Formula, Symmetry, Functional, Estimated band gap [eV]
Cs2RbCrO4, P-1, ML-r2SCAN+U, 0.70